Learned estimates of DFT results for materials that may not exist (not first-principles results)

At the ML-r²SCAN+rVV10 level, AsOF3 in P1 shows a hole effective mass of 11.5 mₑ. According to ML-DFT-r2SCAN, Cd2Si2SbAs3 in C2, #5 has a hole effective mass of 0.292 mₑ. According to ML-DFT-r2SCAN, SrLaMgSbO6 in F-43m has a hole effective mass of 1.83 mₑ. According to ML-DFT-r2SCAN, Ti2Cs3S2Br7 in Cmcm, #63 has a hole effective mass of 1.87 mₑ. According to ML-r²SCAN+rVV10, CBr5ClNO3PSr in P2_1/c, #14 has a hole effective mass of 9.2 mₑ. According to ML-DFT-r2SCAN, Rh3Ca2BaF15 in P2_12_12_1, #19 has a hole effective mass of 37 mₑ. At the ML-DFT-r2SCAN level, LuFr3F6 in I4/m, #87 shows a hole effective mass of 9.8 mₑ. According to ML-r²SCAN+rVV10, RhRbK2Cl6 in R-3, #148 has a hole effective mass of 9.5 mₑ. At the ML-DFT-r2SCAN level, NaGeIO6 in P312, #149 shows a hole effective mass of 10.6 mₑ. At the ML-r²SCAN+rVV10 level, MoNbAlO7 in P2_1/c, #14 shows a hole effective mass of 5.6 mₑ. According to ML-DFT-r2SCAN, AgSnPS4 in I4122 has a hole effective mass of 0.88 mₑ. At the ML-DFT-r2SCAN level, LaLiOTe in P-1, #2 shows a hole effective mass of 0.90 mₑ. At the ML-DFT-r2SCAN level, LaTlF4 in I4_1/amd, #141 shows a hole effective mass of 2.36 mₑ. At the ML-r²SCAN+U level, Zn11Mn2O13 in Pnma shows a hole effective mass of 5.8 mₑ. At the ML-DFT-r2SCAN level, potassium copper phosphate in P2_12_12_1, #19 shows a hole effective mass of 12.2 mₑ. At the ML-HSE06 + spin-orbit coupling level, MnCd2S3 in Fmm2, #42 shows a hole effective mass of 1.60 mₑ. According to ML-r²SCAN+rVV10, Ga6In4Zn5Se20 in C2/c, #15 has a hole effective mass of 1.61 mₑ. At the ML-r²SCAN+rVV10 level, PbGeS3 in Pnma, #62 shows a hole effective mass of 1.05 mₑ. According to ML-r²SCAN+rVV10, CaCrTeO6 in P-31c has a hole effective mass of 7.4 mₑ. According to ML-r²SCAN+U+rVV10, Mn5VCl12 in C2/m has a hole effective mass of 17.8 mₑ. According to ML-DFT-r2SCAN, NaZn2Se2O7H in Pnma, #62 has a hole effective mass of 4.5 mₑ. According to ML-r²SCAN+rVV10, AgNaLi2Cl4 in Imma, #74 has a hole effective mass of 2.17 mₑ. According to ML-r²SCAN+rVV10, USrRb2S4 in P2/m, #10 has a hole effective mass of 2.51 mₑ. According to ML-DFT-r2SCAN, CdMnPF in P4/nmm has a hole effective mass of 0.65 mₑ. According to ML-DFT-r2SCAN, CoFe2Al4Mn2S12 in P-4m2, #115 has a hole effective mass of 6.2 mₑ. At the ML-r²SCAN+rVV10 level, technetium trioxide fluoride in P2/c, #13 shows a hole effective mass of 5.9 mₑ. According to ML-r²SCAN+rVV10, Tl2NbRbH2O5 in Pmn2_1, #31 has a hole effective mass of 1.54 mₑ. At the ML-DFT-r2SCAN level, NpScLiS4 in Imma, #74 shows a hole effective mass of 3.6 mₑ. At the ML-r²SCAN+U level, FeBiTlF6 in Imma, #74 shows a hole effective mass of 28.6 mₑ. According to ML-r²SCAN+rVV10, Zr3InN5 in Iba2, #45 has a hole effective mass of 0.96 mₑ. According to ML-r²SCAN+rVV10, C10H12SrN2O8S2 in P2_1/c, #14 has a hole effective mass of 8.9 mₑ. According to ML-DFT-r2SCAN, ZrCoSr2S5 in Cmc2_1, #36 has a hole effective mass of 3.4 mₑ.